Ca2AuGa7 in P-4m2
functional: ML-r2SCAN meta-GGA
ε2 at 1.5 eV excluding the intraband (Drude) term: 25

rhombohedral Ca4Ag3In in R-3m, No. 166
functional: ML-r2SCAN meta-GGA
ε2 at 3 eV excluding the intraband (Drude) term: 6.6

P-6m2 InSe(0001) on R-3 BaSnF6(01-12)
functional: ML-r²SCAN+rVV10 with HSE06 band edges
ΔEc (InSe relative to BaSnF6): -1.3 eV

rhombohedral Zr3Rh8Ir in R3m, No. 160
functional: ML-r2SCAN meta-GGA
ρλ product along the best axis: 13 ×10⁻¹⁶ Ω m²